compound	functional	remark	W_sep [J m⁻²]
I41/amd ScVO4(101) on R-3m YOF(0001)	ML-r²SCAN+rVV10	this method failed a lab check	0.71
NbSe2(0001)/CaI2(0001)	ML-r²SCAN+rVV10	this method failed a lab check	0.20
CaF2(111)/rhombohedral LaAlO3(11-20)	ML-r²SCAN+rVV10	this method failed a lab check	1.31
P63mc CdS(10-10) on I-42d CuInS2(101)	ML-r²SCAN+rVV10	this method failed a lab check	0.66
tetragonal PbTiO3(100)/BaSnO3(100)	ML-r²SCAN+rVV10	this method failed a lab check	2.75
CsCl(110)/cubic C(111), lattice match 4	ML-r²SCAN+rVV10	this method failed a lab check	0.59
Pca21 ZrO2(100) on R-3m KBiS2(10-14)	ML-r²SCAN+rVV10	this method failed a lab check	0.75
Cs2SnCl6(111)/ZrSe2(0001)	ML-r²SCAN+rVV10	this method failed a lab check	0.24
Ti2AlC(0001)/Bi2O2Se(112)	ML-r²SCAN+rVV10	this method failed a lab check	4.08
Na2PtO2(001)/SrS(100)	ML-r²SCAN+rVV10	this method failed a lab check	0.59
TaSi2(10-10)/FeCo(110)	ML-r²SCAN+rVV10	this method failed a lab check	4.06
Im-3m K(110) on Fm-3m ScN(100)	ML-r²SCAN+rVV10	this method failed a lab check	0.40
NaYS2(10-14)/MoO3(100)	ML-r²SCAN+rVV10	this method failed a lab check	0.40
YH2(111)/GeSb2Te4(0001)	ML-r²SCAN+rVV10	this method failed a lab check	0.88
InP(110)/NiGe(001)	ML-r²SCAN+rVV10	this method failed a lab check	1.44
Pm-3m LaAlO3(110) on Pm-3m NdHg(110)	ML-r²SCAN+rVV10	this method failed a lab check	1.91
TiP2S6(100)/MoO3(100)	ML-r²SCAN+rVV10	this method failed a lab check	0.12
P63/mmc Ti3AlC2(0001) on F-43m AlSb(111)A, fit 2	ML-r²SCAN+rVV10	this method failed a lab check	2.78
Pnnm CrB4(100) on Pm-3m BaSnO3(100), fit 2	ML-r²SCAN+rVV10	this method failed a lab check	3.30
NiF2(100)/Si(111)	ML-r²SCAN+rVV10	this method failed a lab check	1.65
ScAlN2(100) [wurtzite (11-20)]/Lu2WO6(001)	ML-r²SCAN+rVV10	this method failed a lab check	2.56
rhombohedral GeTe(11-20)/BeS(110)	ML-r²SCAN+rVV10	this method failed a lab check	0.21
CoAl2O4(100)/Cu(100), lattice match 4	ML-r²SCAN+rVV10	this method failed a lab check	1.82
NaBr(100)/YNiBi(110), lattice match 2	ML-r²SCAN+rVV10	this method failed a lab check	0.52
Ni2Si(100)/K2PtCl4(001)	ML-r²SCAN+rVV10	this method failed a lab check	0.59
GdInO3(10-10)/InGaP2(100) [zincblende (110)]	ML-r²SCAN+rVV10	this method failed a lab check	1.13
SrS(100)/FeSe2(101)	ML-r²SCAN+rVV10	this method failed a lab check	0.46
Sn(101)/Ga2AsP(100) [zincblende (110)]	ML-r²SCAN+rVV10	this method failed a lab check	0.90
YPtSb(110)/MgB9N(01-15)	ML-r²SCAN+rVV10	this method failed a lab check	2.50
Bi2SiO5(100)/Si3Ge(112) [diamond structure (110)]	ML-r²SCAN+rVV10	this method failed a lab check	2.61
Ta2N(10-10)/TiTe2(0001)	ML-r²SCAN+rVV10	this method failed a lab check	1.67
ZrSiO4(100)/SiO2(100) [I-42d]	ML-r²SCAN+rVV10	this method failed a lab check	2.62